| Crystal | Symmetry | Method | Result |
|---|---|---|---|
| Hf₄Co₃Pt₄Rh | P4/mmm | ML-r2SCAN | plasma energy ħω_p 3.19 eV |
| Tl₃Hg₄F₁₂ | Im3̄ | ML-r2SCAN | plasma energy ħω_p 1.75 eV |
| Hf₁₆Mg₈B₃Ir₁₂ | Fd3̄m | ML-r2SCAN | plasma energy ħω_p 1.56 eV |
| HfSc₂P₆Rh₆ | P4₂/ncm | ML-r2SCAN | plasma energy ħω_p 3.05 eV |
| InGa₇Ni₄Sn₂ | Immm | ML-r2SCAN | plasma energy ħω_p 4.80 eV |
| TiPdRhIn | Imm2 | ML-r2SCAN | plasma energy ħω_p 2.89 eV |
| Ba₈Sr₂₄Ir₇Ru | P4/mmm | ML-r2SCAN+rVV10 | plasma energy ħω_p 1.72 eV |
| CaIrAgSn | C2/m | ML-r2SCAN | plasma energy ħω_p 4.12 eV |
| La₂HfZrCo₂₀ | C2 | ML-r2SCAN | plasma energy ħω_p 2.49 eV |
| Cu₂ZnSrTe₄ | I4̄2m | ML-r2SCAN+rVV10 | plasma energy ħω_p 2.91 eV |
| Dy₉Cr₃InN₄ | Pm3̄m | ML-r2SCAN+rVV10 | plasma energy ħω_p 2.04 eV |
| GdScIn | P6̄2m | ML-r2SCAN | plasma energy ħω_p 1.82 eV |
| La₄Ti₂As₂O₅ | P2₁2₁2 | ML-r2SCAN | plasma energy ħω_p 1.23 eV |
| Ni2Ag6Bi6Pt | R-3m | ML-r2SCAN | plasma energy ħω_p 4.70 eV |
| HoSi₆Ni₂GeMo₃ | Pnma | ML-r2SCAN | plasma energy ħω_p (r2SCAN) 2.32 eV |
| CrCoBi6 | P-6m2 | ML-r2SCAN | plasma energy ħω_p 3.27 eV |